According to ML-r²SCAN+rVV10 with HSE06 band edges, WSSe monolayer (S side down) in contact with TaN(100) (remark: this method failed a lab check) has an electron barrier of 0.42 eV. At the ML-r²SCAN level, monoclinic ordered GaBr0.75Cl2.25 (space group C2/m) (T = 300 K) shows an isotopically pure lattice thermal conductivity of 0.43 W/(m K). At the ML-r²SCAN with HSE06 band edges level, B_{C} in orthorhombic Na5CuO5C (space group Pmm2) (remark: further charges may be stable) shows a transition level above valence band (+1/0) of 0.27 eV. At the ML-r²SCAN+rVV10 level, amorphous P55Al33Nb12 oxide (remark: a learned potential made the glass) shows a Young's modulus of 64 GPa.